ML-r2SCAN meta-GGA gives the (100) surface of Ca4Zn3As (I4/mmm) a work function of 3.06 eV. ML-r2SCAN meta-GGA predicts that the (20-1) surface of Al2ZrSi2 (C2/m) has a work function of 4.33 eV.